ML-GW (G0W0 from r2SCAN) gives NaCr(BF<sub>4</sub>)F<sub>2</sub> in #1 an estimated band gap of 6.12 eV.
ML-HSE06 hybrid DFT gives NaGeSiO<sub>4</sub> in #62 an estimated band gap of 5.07 eV.
ML-HSEsol predicts that Li2Zr3Ir2AuIn3 in I-4m2 has an estimated band gap of 1.13 eV.
ML-HSE06 hybrid DFT predicts that ordered Zr<sub>0.5</sub>Ti<sub>1.5</sub>O<sub>3</sub> in #163 has an estimated band gap of 1.06 eV.